Rough figures, taken from calculations and perturbed at random

## wurtzite ZnO (P63mc), Cu on Zn's site next to Ga on Zn's site
approximate HSE06 results
binding energy Eb for Fermi energy at the valence band edge (positive = bound): -0.23 eV

## α-Al2O3 (R-3c), Ga on Al's site next to N on O's site
approximate HSE06 results
remark: Ga_Al–N_O(+4) may not be converged
Ec − ε(4+/3+): 8.09 eV